ML estimates for materials that may not exist.

ML-hybrid DFT (HSE06) run on Cs2Rb2SnGeF12 (#5) finished: predicted band gap = 7.26 eV
an ML model of a learned potential run on amorphous Si87La7Sr6 oxide finished: density = 2.61 g/cm³
an ML model of a dielectric-dependent hybrid with spin–orbit coupling run on β-AlGaO3/β-Al0.75Ga1.25O3 on β-Al0.5In0.25Ga1.25O3(−201) (remark: this method failed a lab check) finished: electron barrier from the first layer into the second = -0.25 eV
ML-HSE06 with spin–orbit coupling run on GaSb/InAs1−xSbx (x = 0.25) interface, strained to InAs (110) (remark: this method failed a lab check) finished: hole barrier from the first layer into the second = 0.29 eV
ML-r²SCAN+rVV10 run on amorphous Se-Si-Ge (28 at.% Si and 27 at.% Ge, balance Se) (remark: a learned potential made the glass) finished: formation energy = -0.15 eV/atom
ML-r²SCAN+rVV10 run on Im-3m Nb(110) on P63/mmc Ta2GaC(0001) (remark: this method failed a lab check) finished: work of separation = 5.15 J/m²
ML-r²SCAN+rVV10 with HSE06 band edges run on Nb(110)–ThO2(110) interface finished: electron barrier = 1.92 eV
ML-r²SCAN, quasi-harmonic to first order run on Tm4Ir2Pt (I4/mmm) finished: mean linear thermal expansion at 300 K by r2SCAN = 8.9 10⁻⁶/K
ML-r²SCAN with HSE06 band edges run on RhIn on N-terminated diamond(001) (remark: this method failed a lab check) finished: electron barrier = 3.38 eV
ML-r²SCAN with HSE06's shift run on amorphous Co56Al44 oxynitride with 33% N (remark: a learned potential made the glass; this method failed a lab check) finished: predicted Tauc gap = 3.43 eV
ML-r²SCAN with HSE06 band edges run on Sr2ZnAs2 (I4/mmm), Zn on As's site (remark: further charges may be stable) finished: transition level above valence band (0/-1) = 0.86 eV
ML-DFT (r2SCAN) run on Co5Zn (#65) finished: predicted band gap = 0.00 eV